Estimated by a model fitted to DFT

## C (Fd-3m), As on C's site next to interstitial Cr
estimated HSE06 results
remark: shallow levels aren't counted
transition level above valence band (+2/+1): 2.19 eV

## ZnTe (F-43m), complex of sodium at a zinc site and a zinc vacancy
surrogate HSE06 results
pair binding energy (Na_Zn(-1) + v_Zn(0) → Na_Zn–v_Zn(-1)): 0.47 eV

## Al2O3 (R-3c), interstitial Sc diffusion, corundum, charge +3
ML-r2SCAN results
rate-limiting migration barrier: 3.62 eV

## baddeleyite-type HfO2, complex of Cu on the Hf site and substitutional Mg on the Hf sublattice
surrogate HSE06 results
remark: shallow levels aren't counted
energy of the 0/-1 transition above the valence band top: 0.89 eV

## 2H-WSe2 (P63/mmc), Mg on W's site next to Ta on W's site
ML-HSE06 results
Fermi-level-dependent binding energy at mid-gap: -0.21 eV

## rutile SnO2 (P42/mnm), Ti substituting for Sn beside substitutional Sr on the Sn sublattice
surrogate HSE06 results
defect-pair binding energy for Sr_Sn(0) + Ti_Sn(0) → Sr_Sn–Ti_Sn(0): 0.9 eV

## CaF2 (Fm-3m), complex of Al occupying one Ca site and Al substituting for Ca at nearest-neighbour separation
surrogate HSE06 results
energy gain upon Al_Ca(-1) + Al_Ca(0) → Al_Ca–Al_Ca(-1): 1.01 eV

## SiGe (F-43m), interstitial ruthenium diffusion, ordered zinc-blende, charge +2
ML-r2SCAN results
hopping barrier for long-range diffusion: 1.22 eV

## rutile TiO2, Li-on-Ti substitution as a nearest neighbour of a vacancy on the Ti sublattice
ML-estimated HSE06 results
stabilization energy of the pair in Li_Ti(-1) + v_Ti(0) → Li_Ti–v_Ti(-1): 0.7 eV

## B3 AlAs, Cl substituting for As paired with S on the As sublattice at nearest-neighbour distance
estimated HSE06 results
remark: shallow levels aren't counted
ε(+3/+1) − E_V: 0.93 eV

## β-Si3N4, Fe on Si's site next to Sn on Si's site
ML-predicted HSE06 results
pair binding energy at total charge -2: 0.11 eV

## wurtzite AlN (P63mc), nearest-neighbour pair of substitutional Cl on the N site and W at a site normally held by Al
ML-HSE06 results
binding energy (positive if they attract) (Cl_N(+2) + W_Al(+3) → Cl_N–W_Al(+5)): -2.62 eV

## La2O3 (P-3m1), Au atom at an interstitial site in the +3 charge state, hexagonal
ML-HSE06 results
long-range migration barrier: 1.54 eV

## α-quartz SiO2, phosphorus substituting for oxygen next to a lithium atom at an interstitial site
ML-HSE06 results
binding energy (attraction positive) for P_O(-1) + Li_i(+1) → P_O–Li_i(0): 1.59 eV

## cubic BN, nearest-neighbour configuration of the Re-on-B substitution and the B monovacancy
ML-estimated HSE06 results
remark: shallow levels aren't counted
transition level above valence band (-2/-3): 5.57 eV

## crystalline InGaZnO4, with Ga and Zn ordered in rows, complex of a silver atom occupying an indium site and a gallium vacancy
estimated HSE06 results
binding energy in the neutral charge state: 1.05 eV

## Si, vacancy-mediated I_Si (V_Si partner) carrying total charge 0, diamond-cubic
ML-r2SCAN results
long-range migration barrier: 1.97 eV

## m-ZrO2, 1NN complex of Te occupying one O site with a single Al atom replacing Zr
ML-predicted HSE06 results
binding energy when E_F lies at the conduction band's bottom: 1.46 eV

## bixbyite In2O3 (Ia-3), nearest-neighbour pair of one Si atom in place of a host O atom and the Na_In substitutional defect
estimated HSE06 results
remark: shallow levels aren't counted
+4/+2 transition level relative to the CBM (downward): 0.84 eV

## zincite (ZnO), nearest-neighbor pair of a K_i interstitial and a Ti atom occupying a Zn site
ML-estimated HSE06 results
remark: shallow levels aren't counted
position of the +3/+2 level above the VBM: 1.84 eV

## beta-Ga2O3 (C2/m), F on O's site next to interstitial N
ML-HSE06 results
remark: shallow levels aren't counted
transition level above valence band (+3/+2): 0.89 eV

## romarchite (SnO), Fe_Sn-Mg_Sn complex
ML-predicted HSE06 results
defect-pair binding energy for Fe_Sn(0) + Mg_Sn(0) → Fe_Sn–Mg_Sn(0): 0.34 eV

## rock-salt MgO, Li at an interstitial site as a nearest neighbour of S substituting for O
estimated HSE06 results
energy released by the reaction S_O(+2) + Li_i(+1) → S_O–Li_i(+3): -0.5 eV

## hexagonal GaN, C-on-Ga substitution immediately neighbouring Ba substituting for Ga
surrogate HSE06 results
fixed-charge binding energy (q = +2): 1.39 eV